ML-r2SCAN meta-GGA gives cubic ThBe13 (Fm-3c) (remark: probably metallic, and in good metals electrons carry most of the heat) a minimum lattice thermal conductivity of 2.4 W/(m·K).
ML-r²SCAN+U gives monoclinic ZrV5FeNiO16 (C2) a minimum lattice thermal conductivity of 1.1 W/(m·K).
ML-r2SCAN meta-GGA predicts that monoclinic Ca2LaTaO6 (Pc) has a minimum lattice thermal conductivity of 1.3 W/(m·K).
ML-r2SCAN meta-GGA gives monoclinic BaSr4Pd (C2/m) (remark: probably metallic, and in good metals electrons carry most of the heat) a minimum lattice thermal conductivity of 0.23 W/(m·K).
ML-r2SCAN meta-GGA gives orthorhombic CaCuIn2 (Cmcm) (remark: probably metallic, and in good metals electrons carry most of the heat) a minimum lattice thermal conductivity of 0.62 W/(m·K).
ML-r²SCAN+rVV10 predicts that monoclinic AgY2O3F (P21/m) has a minimum lattice thermal conductivity of 0.9 W/(m·K).
ML-r2SCAN meta-GGA predicts that Mg8CrCu2 (P63/mmc) (remark: probably metallic, and in good metals electrons carry most of the heat) has a minimum lattice thermal conductivity of 0.9 W/(m·K).
ML-r2SCAN meta-GGA gives rhombohedral Y8AsP3Se4 (R-3m) (remark: probably metallic, and in good metals electrons carry most of the heat) a minimum lattice thermal conductivity of 0.81 W/(m·K).
ML-r2SCAN meta-GGA gives orthorhombic Ca2Pt2In (Immm) (remark: probably metallic, and in good metals electrons carry most of the heat) a minimum lattice thermal conductivity of 0.54 W/(m·K).
ML-r2SCAN meta-GGA predicts that La2TePt2 (C2/m) (remark: probably metallic, and in good metals electrons carry most of the heat) has a minimum lattice thermal conductivity of 0.39 W/(m·K).
ML-r2SCAN meta-GGA gives orthorhombic Y2BaSn6 (Cmmm) (remark: probably metallic, and in good metals electrons carry most of the heat) a minimum lattice thermal conductivity of 0.47 W/(m·K).
ML-r²SCAN+rVV10 predicts that tetragonal Ba3MnTe5 (I4/mcm) (remark: probably metallic, and in good metals electrons carry most of the heat) has a minimum lattice thermal conductivity of 0.33 W/(m·K).